These calculated values have been blurred a little, so none is exact

At the approximate DFT-HSE06 level, the Mg_Zn-N_O complex in InGaZnO4 (P2/m) (ordered alloy phase) shows a (-/0) CTL above the VBM of 2.54 eV. At the approximate DFT-HSE06 level, C on O's site next to F on O's site in beta-Ga2O3 (C2/m) shows a (-/+) CTL above the VBM of 3.06 eV.